Machine-learning estimates, not calculations

When a film of R32 Ni₃Se₂(101̄1) on Fm3̄m Co₂MnSn(111) is calculated with ML-predicted r2SCAN+rVV10, the work of separation (WoS) is 2.6 J m⁻².

When Pm-3m Na3OCl(100) on F-43m ScAuSn(110) is calculated with ML-predicted r2SCAN+rVV10, the work of separation (WoS) is 1.6 J m⁻².

We ran ML-predicted r2SCAN+rVV10 on a film of Fm3̄m Co(111) on R3̄ CaPtF₆(011̄2) (remark: this method failed a lab check: work of separation) and found that its work of separation (WoS) is 0.9 J m⁻².

When a film of Pmmn RuB₂(110) on Fm3̄m Tl₂PtCl₆(110) is calculated with ML-predicted r2SCAN+rVV10 (remark: this method failed a lab check: work of separation), the work of separation (WoS) is 0.8 J m⁻².

When a film of P3̄m1 MgBe₂N₂(0001) on R3̄m B₆As(011̄2) is calculated with ML-predicted r2SCAN+rVV10, the work of separation (WoS) is 2.1 J m⁻².

When a film of Fm3̄m Pt(111) on C2/m NbAs₂(001) is calculated with ML-predicted r2SCAN+rVV10, the work of separation (WoS) is 4 J m⁻².

We ran ML-predicted r2SCAN+rVV10 on Pm-3m PrHg(110) on P3221 SiO2(10-10) (remark: this method failed a lab check: work of separation) and found that its work of separation (WoS) is 2.8 J m⁻².

When ThO₂(110) covered by K(110) is calculated with ML-predicted r2SCAN+rVV10 (remark: this method failed a lab check: a work of adhesion's change between two substrates), the interfacial cleavage energy is 0.5 J m⁻².